amorphous Y57Ta43 oxynitride with 15% N
functional: ML-DFT-r2SCAN
remark: a learned potential made the glass
formation energy: -3.0 eV/atom